These calculated values have been blurred a little, so none is exact

hexagonal GaN, nearest-neighbour configuration of As on the N sublattice and a single P atom replacing N / approximate HSE06 / association energy for As_N(+1) + P_N(0) → As_N–P_N(+1) 0.61 eV